A fitted model's guesses (not simulated directly)

When cubic Fr14Na8SrAs8 (Fm-3m) is calculated with ML-r²SCAN, the static dielectric constant is 19.7.

We ran ML-r2SCAN+rVV10 on orthorhombic SrHfS3 (101) (Pnma) and found that its VBM depth below vacuum is 5.84 eV.

We ran an ML model of a learned potential on a-Y0.44Si0.36Sr0.2O1.58 and found that its ρ_mass is 4.16 g cm⁻³.

When Cs3Rb3Zn2O5 (Cm) is calculated with ML-r²SCAN, the conduction-band effective mass is 0.42 mₑ.

We ran ML-r2SCAN+rVV10 on trigonal InTe (10-12) (P-3m1) and found that its VBM depth below vacuum is 5.10 eV.

We ran an ML model of a dielectric-dependent hybrid with spin–orbit coupling on the La0.5Y0.5ScO3/La0.5Y0.5LuO3 interface, coherently strained to (001)-oriented Ba0.5Ca0.5TiO3 (remark: this method failed a lab check) and found that its valence-band offset (first layer minus the second layer) is -0.49 eV.

When an a-Tm0.9Y0.1O1.5/InGaAs2 stack is calculated with ML-r2SCAN with hybrid band edges (remark: a learned potential made the glass; this method failed a lab check; 4f levels left out), the ΔE_c (barrier for electrons) is 2.59 eV.

We ran an ML model of a learned potential on amorphous As35Ga15Te29Se21 and found that its ρ_mass is 4.94 g cm⁻³.

We ran ML-r²SCAN on cubic NaB12 (111) (Fm-3m) and found that its E_vac − E_F is 4.81 eV.

When tungsten containing dissolved antimony at 700 kelvin is calculated with ML-r²SCAN, the GB segregation free energy is -1.83 eV.

When monoclinic Ba2Pt6MgHf (C2/m) is calculated with ML-r²SCAN, the free-carrier plasma frequency is 2.82 eV.

We ran ML-r²SCAN on Ca6MnZn6In4Mo6 (P-62m) and found that its bulk modulus B_0 is 67 GPa.